Estimates, from a fitted model

# ML-estimated bulk modulus [gigapascals]; ML-estimated formation enthalpy per atom [eV/atom]; ML-estimated Young's modulus E [gigapascals]
Zr₀.₇₃Ti₀.₂₇Te₂ = 28.8 -1.0 47
Zn₀.₉Be₀.₁Te = 53 -0.59 64
ScV2 = 105 -0.02 68
Ca₂NiSeO₆ = 137 -2.1 150
EuO₀.₉₄₀₈Te₀.₀₁₉₂ = 107 -3.1 130
SrKF₃ = 43.7 -3.7 57
ErPt8 = 237 -0.45 210
ZrC₀.₉₄O₀.₀₆ = 225 -1.2 410
SnAsF₇ (No. 1) = 11.7 -2.3 19
MoS₂O₆ = 18.2 -1.4 33
Zr₁.₃₈Mn₁.₆₂ (No. 194) = 116 -0.21 150
CsP = 16.4 -0.55 20
DyCl = 38.2 -1.8 53
BaBe₇S₁₂ = 48.0 -1.1 73
La₅Nd₃O₁₂ = 124 -3.7 130
ZnSiSb2 = 59 -0.06 80